Calculated results with some random noise added

| compound | case | theory | association energy (Fermi level in the middle of the gap, positive if bound) [eV] |
|---|---|---|---|
| ferroelectric orthorhombic HfO2 | complex of Sc substituting for Hf and H in an interstitial position | approximate HSE06 | 0.58 |